Estimates from a network trained on simulations for real and hypothetical materials.

At the ML-r2SCAN meta-GGA level, Rh2Si deposited on AlGaAs2(110) shows a specific interfacial energy of 0.9 J/m2.
At the ML-r2SCAN+rVV10 level, amorphous Ga51N49 oxynitride with 10% N (remark: a learned potential made the glass) shows a formation energy per atom (E_form) of -1.5 eV/atom.
According to ML-r2SCAN meta-GGA, melt-quenched amorphous Al0.88Ba0.12O1.44 (remark: a learned potential made the glass) has a static dielectric constant of 9.
At the ML-DD-RSH-CAM level, the Bi_Ho defect in cubic holmium bismuth sulfide Ho3BiS6 (space group Ia-3) (remark: further charges may be stable; 4f levels left out) shows an E(+/0) - E_VBM of 0.4 eV.
According to ML-r2SCAN meta-GGA, rhombohedral manganese technetium silver oxide Mn3TcAgO6 (space group R3m) (remark: without LO-TO splitting) has a highest Γ-point phonon frequency of 688 1/cm.
According to ML-r2SCAN+rVV10 with HSE06 band edges, the RbSmO2(0001)/Bi2S3(100) interface (remark: 4f levels left out) has a valence band offset ΔE_v (positive if lower in Bi2S3) of 1.3 eV.
According to ML-HSE06 hybrid DFT, monoclinic magnesium zinc selenide MgZn2Se3(010) surface (space group Cc) (from the bulk band edges) has a VBM depth below vacuum of 6.5 eV.
According to an ML model of a dielectric-dependent hybrid + SOC, the BaSn0.5Ti0.5O3/BaTi0.75Ge0.25O3 heterojunction (substrate: KTaO3(001)) (remark: this method failed a lab check) has a conduction band offset ΔE_c (positive if lower in BaSn0.5Ti0.5O3) of -1.3 eV.
At the ML-r2SCAN+rVV10 level, the Td-MoTe2/monolayer Bi2Te3 contact shows a work of separation without relaxation of 0.3 J/m2.
According to ML-r2SCAN meta-GGA, tetragonal lanthanum zinc gallium silicide La2Zn4GaSi3(100) surface (space group P-4m2) has a workfunction of 3.9 eV.
According to ML-r2SCAN meta-GGA, an amorphous SiO2/HfO2 gate stack with 50% Ta–50% Tl oxide dipole layer (remark: a learned potential made the glass; this method failed a lab check; the HfO2 is largely crystalline) has a change in threshold voltage of -0.67 V.
According to ML-r2SCAN meta-GGA, Y4SnPSe2 (space group P2/m) has a modulus of rigidity (G) of 48 GPa.